Machine-learning estimates, not calculations

Within ML-predicted r2SCAN+rVV10, the Ti$_{3}$AlN(110) [Pm$\bar{3}$m]/ScPt$_{3}$(100) [Pm$\bar{3}$m] interface is found to have an interface separation energy of 5.1 J m-2.